Machine-learning estimates, not calculations

With estimated DFT-HSE06, we obtain for a pair made of a vacant nitrogen site and sodium at an interstitial site in wurtzite GaN [P63mc] a binding energy Eb (> 0 is attractive) for Va_N^{-} + Na_i^{+} → (Va_N–Na_i)^{0} of 1.22 eV.

With ML-predicted DFT-HSE06, we obtain for a pair made of arsenic-site oxygen and gallium-site titanium in zinc-blende GaAs a binding energy Eb (> 0 is attractive) for O_As^{+} + Ti_Ga^{+} → (O_As–Ti_Ga)^{2+} of 0.04 eV.

Calculations on a pair made of oxygen-site phosphorus and a zinc self-interstitial in B4 ZnO with ML-DFT-HSE06 yield a binding energy Eb (> 0 is attractive) for EF at the VBM of -0.79 eV.

Calculations on a pair made of carbon-site fluorine and carbon-site platinum in 4H-SiC [P63mc] with estimated DFT-HSE06 yield a binding energy Eb (> 0 is attractive) for F_C^{+} + Pt_C^{0} → (F_C–Pt_C)^{+} of 1.56 eV.

Calculations on a pair made of nitrogen-site oxygen and nitrogen-site silicon in wurtzite AlN with ML-estimated DFT-HSE06 yield a binding energy Eb (> 0 is attractive) for O_N^{+} + Si_N^{+} → (O_N–Si_N)^{2+} of -0.24 eV.

With surrogate DFT-HSE06, we obtain for Ag on Si's site next to As on Si's site in β-Si3N4 [P63/m] a binding energy Eb (> 0 is attractive) for EF at the VBM of 0.29 eV.